Sn₃₄Ti₁₈Se₄₈ glass by ML-r2SCAN+rVV10 (remark: a learned potential made the glass) -> bond length (mean) 2.653 Å
Hf₀.₄Al₀.₃₂Si₀.₂₃Sr₀.₀₅O₁.₄₆₂N₀.₂₁₈ glass by ML-r2SCAN+rVV10 (remark: a learned potential made the glass) -> bond length (mean) 1.986 Å
(HfO₂)₀.₆₉(ZrO₂)₀.₂₃(TiO₂)₀.₀₈ glass by ML-r2SCAN+rVV10 (remark: a learned potential made the glass) -> bond length (mean) 2.101 Å
amorphous Sn93La7 oxide by ML-r2SCAN+rVV10 (remark: a learned potential made the glass) -> bond length (mean) 2.110 Å
Si₀.₅₄Al₀.₄₆O₀.₇₀₈N₀.₇₀₈ glass by ML-r2SCAN+rVV10 (remark: a learned potential made the glass) -> bond length (mean) 1.770 Å
Si₀.₄₆B₀.₄₂W₀.₁₂O₀.₇₆₄N₀.₇₆₄ glass by ML-r2SCAN+rVV10 (remark: a learned potential made the glass) -> bond length (mean) 1.674 Å
(HfO₂)₀.₇₆₈(Al₂O₃)₀.₁₃(WO₃)₀.₁₀₂ glass by ML-r2SCAN+rVV10 (remark: a learned potential made the glass) -> bond length (mean) 2.034 Å
Sb₄Te₅₂Se₄₄ glass by ML-r2SCAN+rVV10 (remark: a learned potential made the glass) -> bond length (mean) 2.657 Å
(Nb₂O₅)₀.₄₇₁(SiO₂)₀.₄₂₆(TeO₂)₀.₁₀₃ glass by ML-r2SCAN+rVV10 (remark: a learned potential made the glass) -> bond length (mean) 1.864 Å
(La₂O₃)₀.₃₃₈(Al₂O₃)₀.₂(SiO₂)₀.₂₆₂(HfO₂)₀.₂ glass by ML-r2SCAN+rVV10 (remark: a learned potential made the glass) -> bond length (mean) 2.207 Å
amorphous Ir52Nb25Zn23 oxide by ML-r2SCAN+rVV10 (remark: a learned potential made the glass) -> bond length (mean) 2.031 Å
(GeO₂)₀.₆₄(ZrO₂)₀.₃₆ glass by ML-r2SCAN+rVV10 (remark: a learned potential made the glass) -> bond length (mean) 1.931 Å
(TiO₂)₀.₇₆₉(ZrO₂)₀.₁₃₂(Ta₂O₅)₀.₀₄₉(Nb₂O₅)₀.₀₄₉ glass by ML-r2SCAN+rVV10 (remark: a learned potential made the glass) -> bond length (mean) 1.974 Å
amorphous Nb70Ga30 oxide by ML-r2SCAN+rVV10 (remark: a learned potential made the glass) -> bond length (mean) 1.934 Å
(Al₂O₃)₀.₄₂₄(TiO₂)₀.₄(La₂O₃)₀.₁₇₆ glass by ML-r2SCAN+rVV10 (remark: a learned potential made the glass) -> bond length (mean) 2.057 Å
amorphous Ge17In8S75 by ML-r2SCAN+rVV10 (remark: a learned potential made the glass) -> bond length (mean) 2.282 Å